Machine-learning estimates, not calculations

At the ML-predicted HSE06 level, gallium on the indium site beside copper on the indium site in bixbyite In2O3 shows a complex binding energy, Cu_In(-1) + Ga_In(0) → Cu_In–Ga_In(-1) of 0.11 eV.
At the ML-predicted HSE06 level, a complex of a Be_C substitution and substitutional indium on the carbon sublattice in diamond shows a fixed-charge binding energy for Be_C(-1) + In_C(0) → Be_C–In_C(-1) of 4.84 eV.
At the surrogate HSE06 level, the Ta_B-Li_i complex in h-BN (P63/mmc) shows a binding energy (positive if they attract) (Ta_B(0) + Li_i(0) → Ta_B–Li_i(0)) of 2.44 eV.
At the ML-predicted HSE06 level, a nearest-neighbor pair of interstitial O and Se substituting for O in monoclinic ZrO2 shows a defect-pair binding energy for Se_O(+2) + O_i(0) → Se_O–O_i(+2) of 1.63 eV.
At the ML-predicted HSE06 level, the 1NN complex of substitutional Ta on the Hf site with Mn substituting for Hf in monoclinic HfO2 shows a binding energy (positive if they attract) (Mn_Hf(-2) + Ta_Hf(+1) → Mn_Hf–Ta_Hf(-1)) of 0.66 eV.
At the ML-predicted HSE06 level, a Cr_i interstitial paired with an extra, interstitial iron atom in wurtzite GaN shows a binding energy of the complex formed via Cr_i(+1) + Fe_i(+1) → Cr_i–Fe_i(+2) of 0.23 eV.
At the surrogate HSE06 level, one Be atom in place of a host Si atom and an interstitial Ni atom on neighbouring sites in diamond cubic Si (Fd-3m) shows a binding energy with the Fermi level at mid-gap of 0.51 eV.
According to ML-HSE06, the nearest-neighbour configuration of Ti occupying one Ga site and an extra N atom between lattice sites in β-Ga2O3 (C2/m) has a binding energy evaluated at the host's own trapped hole's level of -1 eV.
According to ML-HSE06, a complex of boron at a germanium site and a fluorine atom occupying a germanium site in Ge-I has an energy released by the reaction B_Ge(-1) + F_Ge(0) → B_Ge–F_Ge(-1) of 0.23 eV.
At the ML-estimated HSE06 level, the Si vacancy and substitutional Li on the Si site side by side in 4H-SiC (P63mc) shows an energy lowering upon pairing, Li_Si(-3) + v_Si(-1) → Li_Si–v_Si(-4) of -1.22 eV.
At the estimated HSE06 level, substitutional As on the Zr site immediately neighbouring substitutional Ga on the Zr site in HfZrO4 (Pc) (an ordered alloy) shows a binding energy (attraction positive) for As_Zr(+1) + Ga_Zr(-1) → As_Zr–Ga_Zr(0) of 0.5 eV.
According to estimated HSE06, the first-neighbour pair formed by Na at a site normally held by Ga and Cd occupying one Ga site in zinc-blende GaAs has an association energy for Cd_Ga(-1) + Na_Ga(0) + h⁺ → Cd_Ga–Na_Ga(0) of 0.32 eV.
According to surrogate HSE06, an extra Cr atom between lattice sites adjacent to the Be_Al substitutional defect in alpha-Al2O3 (R-3c) has a fixed-charge binding energy (q = 0) of 1.09 eV.
According to ML-predicted HSE06, P substituting for Si next to substitutional Ge on the Si site in α-quartz SiO2 has a fixed-charge binding energy (q = -1) of 1.11 eV.
At the estimated HSE06 level, the Al_Zn-S_O complex in wurtzite ZnO (P63mc) shows a binding energy with the Fermi level at mid-gap of -0.33 eV.